Predictions of a model fitted to DFT for possibly hypothetical materials (not calculations):

ML-r2SCAN gives CaO6PtW in P312, #149 a hole mass of 3.0 m_e. ML-r2SCAN predicts that F6Hg3O6Sb4 in I-43m, #217 has a hole mass of 5 m_e. ML-r²SCAN+rVV10 gives PSe2 in C2/m, #12 a hole mass of 0.4 m_e. ML-r²SCAN, without spin-orbit coupling, averaged at 300 K, over all directions predicts that BO4Sb in I-4, #82 has a mean hole mass of 6 mₑ. ML-r²SCAN+U gives F6Fr2NaW in Fm-3m, #225 a hole mass of 23 m_e. ML-r2SCAN gives CeGe7O16 in P1 a hole mass of 10 m_e. ML-r2SCAN gives BaLu2F8 in C2 a hole mass of 12 m_e. ML-r²SCAN+U gives MnO6TiTl2 in P2_1/c, #14 a hole mass of 1.7 m_e.